Estimates, from a fitted model

For each compound: ML-estimated Poissons ratio; ML-estimated polycrystalline shear modulus [GPa]
BaDy2Al2O7: 0.25 100
CuCoPt: 0.33 69
tetragonal SrCo1.94Ni0.06As2 (I4/mmm, #139): 0.28 37
DyZr4Ge4C: 0.23 80
TiNb4InN4: 0.27 120
Ti3Mn2C3N2: 0.24 130
Ca3Ge: 0.23 20
La2BaCr2O7: 0.27 80
SnAu3: 0.41 21
I-42m Ag3SbS4: 0.38 12
LaAl0.2Ni4.8: 0.31 60
CdZn2: 0.28 31
Ni0.3Pd0.7: 0.34 59
Si0.4Ge0.6C1.017B0.019: 0.17 160
cubic MnCu2Pt (Fm-3m, #225): 0.34 52
Na0.99Tl0.01F: 0.24 29